The numbers that follow are not calculations or measurements: all are machine-learned estimates of what the specified method would give. Some random noise has been added.

Note on one H atom in an interstitial position at the buried interface of amorphous HfTiO4-covered Si(001) (remark: an idealized interface; a learned potential made the glass): segregation energy (final minus initial energy as the dopant leaves the semiconductor interior for the best interface site) with ML-predicted r2SCAN is -0.9 eV.
In the case of an interface between amorphous Mg0.8Al0.2O1.1 and Si(001) containing the O_i defect (remark: an idealized interface; a learned potential made the glass), the interfacial dopant segregation energy from ML-predicted r2SCAN is about -0.29 eV.
The predicted energy of segregation (dopant at the optimal interface site minus dopant in the semiconductor) for Be substituting for Si at the La/SiGe(001) interface (remark: an idealized interface), using ML-predicted r2SCAN, is -1.2 eV.
ML-predicted r2SCAN | Rh2Si on Si(111) with an extra N atom between lattice sites at the interface (remark: an idealized interface) | segregation energy (best interface site versus semiconductor bulk, negative values favour pile-up) | about -2.1 eV
Entry for the Mn interstitial placed at the GdSi2-on-Si(001) interface (remark: an idealized interface): ML-predicted r2SCAN interfacial dopant segregation energy = -2.7 eV.
